NiGa2O4 (Cc), at 300 K by ML-r2SCAN+U -> c-axis phonon thermal conductivity k_ph 19.2 W/mK